Calculated results with some random noise added

{"compound": "monoclinic HfO2", "space_group": "P21/c", "system": "nearest-neighbor pair of a vacancy on the O site and Sr at a Hf site", "method": "approximate HSE06", "remark": "at or just beyond a band edge in HSE06", "thermodynamic charge transition level (-2/-3) from the valence band [eV]": 5.35}